Estimates for ideal, clean interfaces

Crystal; Functional; Remark; Ideal work of separation (W_sep) [J/m2]
hexagonal LaGa2(10-11) on a hexagonal SrP(10-10) substrate; surrogate r2SCAN+rVV10; this method failed a lab check: work of separation; 1.43